Surrogate-model predictions for known or invented materials (not first-principles results).

cubic Na<sub>2</sub>S(111)/cubic CdS(111)A heterostructure, coincidence cell 2
functional: ML-r²SCAN+rVV10 with HSE06 band edges
valence-band edge of Na<sub>2</sub>S above that of CdS: -0.58 eV